Estimates, from a fitted model

Columns: ML-estimated linear thermal expansion coefficient [ppm/K]; ML-estimated compression modulus [GPa]; ML-estimated thermal conductivity k [W/mK]; ML-estimated volume per atom [Å³ per atom]; ML-estimated highest zone-center phonon frequency [cm^-1]
Ba2DyTaO6 is 7.0, 155, 3.06, 15.2, 818
Ba3Hf2O7 is 9, 138, 2.70, 15.9, 632